Machine-learning estimates, not calculations

## TiB(210) (Pnma)/CaBr2(100) (Pnnm)
ML-estimated r2SCAN+rVV10 results
remark: this method failed a lab check: work of separation
work of separation: 0.69 J/m²

## Th(111) (Fm-3m)/YbHg(100) (Pm-3m)
ML-estimated r2SCAN+rVV10 results
work of separation: 2.11 J/m²